Estimates, from a fitted model

For each compound: ML-estimated band gap [eV]; ML-estimated bulk modulus K [gigapascals]; ML-estimated enthalpy of formation [eV/atom]; ML-estimated melting point [kelvin]; ML-estimated thermal conductivity λ [W/(m K)]
Li2Be5Si3P8: 1.9 79 -0.47 1553 7.8
MnIn2PbS4.5Se0.5: 1.6 47 -0.75 1194 0.9
CdTa9LuBr24: 1.3 24 -1.12 997 1.1
Ag2Zn3Ge2Te8: 0.66 41 -0.27 925 1.0
Ag3SBr0.3I0.7: 1.0 44 -0.20 914 0.22
CsRb0.9K0.1P2Se8: 2.3 13 -0.57 737 0.62
Mg2O3RbTl (space group P42/mnm, tetragonal): 3.4 55 -2.09 1279 1.6
CaSi2NiSe6: 1.3 39 -0.83 1199 1.6
Cs2SnI1.22Br4.78: 2.3 11 -1.39 783 0.45
Hg0.3In0.7Sb0.8Te0.2: 0.11 45 -0.15 771 1.4
LaIO5: 3.7 80 -1.68 1285 2.0
KGa0.31Al0.69Se2: 3.0 22 -1.28 1065 1.0
SnCdMgS4: 2.5 55 -0.92 1234 1.5
SrGeN2: 3.4 120 -0.79 1807 6.8
HgGeGaN2.95P0.05: 1.9 160 -0.13 1400 5.5
Na2Pd0.97Pt0.03S2: 1.4 41 -0.96 1043 1.8